formula	method	interface energy [J/m²]
PtSb/Si (110) Schottky junction, with Ba segregation	ML-r²SCAN	-0.14
HfSn/6H-SiC (000-1) Schottky junction	ML-r²SCAN	1.32
TaRh3/4H-SiC (0001) Schottky junction	ML-r²SCAN	0.91
Zn on In2AsP(001)	ML-r²SCAN	0.52
Mo2N/SiGe (001) Schottky junction	ML-r²SCAN	1.07
V3Rh/4H-SiC (0001) Schottky junction	ML-r²SCAN	1.73
Pd2Ge/3C-SiC (110) Schottky junction	ML-r²SCAN	2.13
NiB/AlAs (110) Schottky junction	ML-r²SCAN	1.01
YB12/In2AsP (001) Schottky junction	ML-r²SCAN	1.44
TiTe on InAlP2(001)	ML-r²SCAN	0.02
HfAl3 on AlGaN2(10-10)	ML-r²SCAN	0.93
ScSb/ZnO (0001) Schottky junction	ML-r²SCAN	-3.22
ScPt on BAs(001)	ML-r²SCAN	0.39
LaPd3 on GaAs(110)	ML-r²SCAN	0.12
YSi/InGaAs2 (110) Schottky junction	ML-r²SCAN	-0.47
VPd3/Cd2SeTe (001) Schottky junction	ML-r²SCAN	0.55
HfH2/H-terminated diamond (001) Schottky junction	ML-r²SCAN	1.85
VRh3/CdS (0001) Schottky junction	ML-r²SCAN	0.76
V3Sn/AlAs (001) Schottky junction	ML-r²SCAN	0.91
TiIr on 4H-SiC(000-1)	ML-r²SCAN	1.40
RhGa/AlSb (110) Schottky junction	ML-r²SCAN	0.39
RuB2/3C-SiC (110) Schottky junction	ML-r²SCAN	2.48
TaS2/ZnSe (001) Schottky junction	ML-r²SCAN	0.43
PtSi/3C-SiC (110) Schottky junction	ML-r²SCAN	1.68